Estimates, from a fitted model

compound | ML-estimated band gap energy [eV]
Cs2SiS3 3.86
Tl0.25Li0.75BiTe2 0.21
Ba2As0.3Bi1.7Se5 0.96
Ba3ClSe3O8 4.49
Tb6Mg(GeSe7)2 1.84
Nb4SbBr8O12 2.19
SrLaAlS4 3.51
PbBrI 2.92
trigonal Nb3F8 (P-3m1, No. 164) 1.35
Cu1.4Ag0.6MnSnS4 1.57
CsCu2BiSe3 0.93
In1.8Cu0.7Se2.3 1.12
CaMg0.95Mn0.05B2O5 5.43
orthorhombic EuScKS3 (Cmcm, No. 63) 1.96
CaCdS2 3.16
Ba6SrZr0.96Hf0.04B6O18 4.97